Calculated results with some random noise added

compound; symmetry; system; functional; remark; result
diamond cubic Si; Fd-3m; Pt on Si's site next to interstitial Si; approximate HSE; Pt_Si–Si_i(0) has rearranged away from the named sites; E_b for Pt_Si^{0} + Si_i^{0} ⇌ (Pt_Si-Si_i)^{0} (positive means attraction) 4.26 eV
indium phosphide (InP); -; nearest-neighbor O_P–O_P pair; approximate HSE; -; E_b for neutral pair from neutral constituents (positive means attraction) 1.03 eV
α-quartz silica; P3_221; nearest-neighbor O_i–Sn_Si pair; approximate HSE; -; E_b for Sn_Si^{0} + O_i^{0} ⇌ (Sn_Si-O_i)^{0} (positive means attraction) 0.02 eV
beta-silicon nitride; -; nearest-neighbor Si_N–Hf_Si pair; approximate HSE; Hf_Si–Si_N(+3) may not be converged; E_b for Hf_Si^{0} + Si_N^{2+} + h⁺ ⇌ (Hf_Si-Si_N)^{3+} (positive means attraction) 3.3 eV
gallium arsenide (GaAs); -; nearest-neighbor V_As–Be_Ga pair; approximate HSE; v_As can rearrange into a lower defect; E_b for Be_Ga^{-} + V_As^{3+} ⇌ (Be_Ga-V_As)^{2+} (positive means attraction) 1.09 eV
alpha-alumina; R-3c; Ti_Al; approximate HSE; -; donor level (+/0) above E_v 4.41 eV
gallium nitride (GaN); -; nearest-neighbor Be_Ga–B_Ga pair; approximate HSE; -; E_b for Fermi energy at the valence band edge (positive means attraction) 0.51 eV
wurtzite AlN; P63mc; interstitial H next to interstitial H; approximate HSE; -; transition level (2+/0) above E_v 2.1 eV
m-hafnium oxide; -; nearest-neighbor F_i–Lu_Hf pair; approximate HSE; "Lu_Hf–F_i(0) can rearrange into a lower defect; the host may rearrange around Lu_Hf–F_i(0); Lu_Hf–F_i can rearrange into a lower defect; the host may rearrange around F_i(0); F_i can rearrange into a lower defect"; E_b for neutral pair from neutral constituents (positive means attraction) 0.86 eV
MgO; Fm-3m; Li on Mg's site next to Ti on Mg's site; approximate HSE; -; donor level (+/0) above E_v 3.6 eV
cadmium telluride (CdTe); -; nearest-neighbor P_Te–In_Cd pair; approximate HSE; -; E_b for Fermi energy at mid-gap (positive means attraction) 0.65 eV
hexagonal La2O3; P-3m1; Zr on La's site; approximate HSE; -; transition level (+/-) above E_v 5.05 eV